Estimates only: a machine-learned model predicted what each named method would give, and no value below is a calculation or measurement. Some random noise has been added.

For O at an interstitial site located at the Si(001)/amorphous Zr0.9Y0.1O1.95 boundary (remark: an idealized interface; a learned potential made the glass), ML-r2SCAN gives the dopant segregation energy (best interface site relative to the semiconductor interior, negative if the interface is preferred) as -2.0 eV.
What does ML-HSE06 give for the interstitial trapping energy (energy before capture minus energy after, neutral charge states throughout) of the complex formed when an interstitial Zr atom joins a dopant-vacancy complex of composition GaV in silicon? 3.0 eV.
For the work of adhesion (energy per area to part the interface into relaxed surfaces, leaving the impurity where the energy is lower) for an interface holding a sheet density of 1.3e15 Cl atoms per cm² between Rh(111) and CuAl2-type Ni2B(101) (remark: not checked against measurements), the ML-r2SCAN value is 1.59 J/m2.
For a vacancy decorated with one As and one P on adjacent substitutional sites in Ge (remark: all defects neutral), the total vacancy-dopant binding energy at the ML-HSE06 level of theory is 3.0 eV.
The segregation energy per dopant atom for one Be atom in place of a host Si atom at the junction of ZrGe (FeB type) and SiGe(001) (remark: an idealized interface), according to ML-r2SCAN, is about -1.3 eV.
System: a substitutional N atom at the interface between HfSi (FeB type) and SiGe(110) (remark: an idealized interface); functional: ML-r2SCAN; minimum segregation energy (interface minus semiconductor interior, at the most favourable site): -3.1 eV.
ML-HSE06 predicts the total complex binding energy (summed formation energies of the neutral constituents minus that of the neutral cluster) for the vacancy-centred S2NV cluster in germanium to be about 6.3 eV.
The predicted neutral-pair binding energy for Re at a site normally held by Ga next to an empty Ga lattice site in Ga2O3 (C2/m), using ML-HSE06, is about 3.3 eV.
Checked the ML-r2SCAN minimum segregation energy (interface minus semiconductor interior, at the most favourable site) for the Cl interstitial at the interface between Yb3Ge5 and Si(111) (remark: an idealized interface) and got -4.2 eV.
If ML-r2SCAN+rVV10 is used for W(110)/rock salt-type ZrN(001) with F impurities at 9.5e14 cm⁻² between film and substrate (remark: this method has passed no lab check, and failed one on pairs that react), the resulting relaxed adhesion energy (work per area to split the interface, minimized over which surface keeps the impurity) is about 1.0 J/m².
For the neutral complex binding energy for substitutional Ru on the Ge site as a nearest neighbour of a single Ru atom replacing Ge in SiGe, ordered as zinc blende (the real alloy is random), the ML-HSE06 value is about -0.1 eV.
The binding energy (neutral pair relative to its separate neutral parts, positive if bound) for Li on the Si sublattice directly beside one N atom in an interstitial position in Si, according to ML-HSE06, is 2.1 eV.
Within ML-r2SCAN+rVV10, the relaxed separation work (lower of the values for leaving the impurity on the film or on the substrate) for ScB2(10-11) (aluminium diboride structure) covered first with O at 1.88 monolayer coverage and then with Ca(001) (remark: this method has passed no lab check, and failed one on pairs that react) comes to 0.90 J/m2.
Here the pair binding strength (energy by which the neutral pair lies below its separate neutral constituents) for the Si monovacancy next to As at a site normally held by Ge in SiGe, ordered as zinc blende (the real alloy is random) is given by ML-HSE06 as 1.90 eV.
The table lists the ML-HSE06 binding energy (cost of moving the two defects far apart, all species neutral) for a pair of adjacent defects in SiGe, ordered as zinc blende (the real alloy is random) comprising O substituting for Ge and an interstitial Ag atom as 1.87 eV.
The entry for a vacancy decorated with two Mg and two Se on adjacent substitutional sites in Ge (Fd-3m) (remark: all defects neutral) records the ML-HSE06 cumulative binding energy as 6.5 eV.
Evaluating the pair binding energy for an extra Nb atom between lattice sites and Bi on a host lattice site in adjacent positions in the germanium lattice (remark: all defects neutral) with ML-HSE06 gives about 0.4 eV.
For Cr(110) in contact with SrF2(111) (fluorite structure) across an interface containing an amount of C equivalent to 1/4 ML (remark: this method failed a lab check: a work of adhesion's change between two substrates), the ML-r2SCAN+rVV10 work of separation (relaxed separated slabs minus the joined interface, per unit area, with the impurity on its preferred side) is 0.5 J/m².
